ML-r2SCAN+U gives MgFeF<sub>5</sub> [C2/c] (at 300 K) a median mean free path of heat carriers of 4 nm. ML-r2SCAN+U predicts that BaSr<sub>2</sub>CdTe<sub>5</sub> [Cmcm] (at 300 K) has a median mean free path of heat carriers of 7 nm.